Machine-learning estimates, not calculations

compound  functional  remark  work of separation (WoS) [J m⁻²]
CoPt(001) (P4/mmm) on Ga2AsP(100) (P-4m2) [zincblende (110)]  ML-predicted r2SCAN+rVV10  this method failed a lab check: work of separation  3.2